| Crystal | Space group | Case | Method | Remark | Result |
|---|---|---|---|---|---|
| AgF2Na | P63/mmc, No. 194 | - | ML-DFT-r2SCAN | - | predicted band gap 2.05 eV |
| Hf | P63/mmc | dilute Ga solute | ML-DFT-r2SCAN | - | heat of solution from its element -0.61 eV |
| Na2Al4O7 | P-3 | O vacancy | ML-r2SCAN with HSE06 band edges | further charges may be stable | transition level above valence band (+1/0) 3.89 eV |
| Br5PrRb2 | Pnma, No. 62 | - | ML-DFT-HSE06 | 4f levels left out | predicted band gap 5.06 eV |
| monolayer GeS on Nb2CS2 | - | - | ML-r2SCAN+rVV10 | - | unrelaxed work of separation 0.35 J/m² |
| Sn5Te4 (10-1) | P21/c, No. 14 | - | ML-r2SCAN+rVV10 | - | surface energy 0.33 J/m2 |
| AlBi2O6Y | R3, No. 146 | V(O), under the most favorable growth conditions for the defect | ML-r2SCAN with HSE06 band edges | further charges may be stable | formation energy with Fermi level in mid gap 1.40 eV |
| glassy Ge14S48Si38 | - | - | an ML model of a learned potential | - | density 2.28 g/cm³ |